Estimates, from a fitted model

Table. ML-estimated band gap energy [eV].
Ga4MgSe7 = 2.70
O3SbTi = 2.02
cubic CsCl0.2I0.8 (Pm-3m) = 6.21
trigonal Ge0.75Si0.25O2 (P3221) = 6.11
Ag3SeBr (Pm-3m) = 0.83
Si0.92Ge0.08I3 = 3.05
NdAgS2 (R-3m) = 2.25
ScSnCuS3 (Cmcm) = 1.25
AlBa4S11Ti2Y = 1.42
As2Mg = 1.58
Si0.9Ge0.1Ti0.01Te = 0.95
SrSi4.74Ge1.26N8 = 3.86
SiO1.95N0.05 = 8.06
orthorhombic CdCsFeTe3 (Cmcm) = 0.95
Ru0.95Si0.05S2 = 1.46
orthorhombic Sr3.98Ba0.02V2Se6O21 (Fdd2) = 2.82
Hg3Ir2Se3 = 0.46
CsNaCdO2 = 2.88
GeTe0.98O0.02 = 0.63
Na2SrSnO4 (R3c) = 4.09
Cu0.5664Ag0.0236Ga0.575Ge0.42S2 = 2.44
DyNb0.75As0.25O4 = 4.42
Cs2Cd0.75Mn2.25Te4 = 1.88
LaPSe4 (P21/c) = 2.22
Na2S4Zn3 = 3.57
Cs0.2Rb0.8AgN2O6 (P21/c) = 3.61
BaCdFeGeSe5 = 1.43
K2La2Sb2Se9 = 1.48
cubic Sr0.9La0.1SnO3 (Pm-3m) = 4.25
Ge2K4MgSe6 = 2.48
Re3S14Sn15 = 0.99
C4H19Rb19Hg7N4Se19 = 2.06